Machine-learning estimates, not calculations

diamond cubic Si [Fd-3m], nearest-neighbor pair of palladium replacing a silicon atom and a Bi_Si substitution; estimated HSE06 (remark: shallow levels aren't counted); depth of the 0/-1 level below the CBM: 0.26 eV
α-quartz SiO2 [P3221], single P atom replacing O and the F interstitial on neighbouring sites; estimated HSE06 (remark: shallow levels aren't counted); CBM-referenced depth of ε(+4/+2): 7.39 eV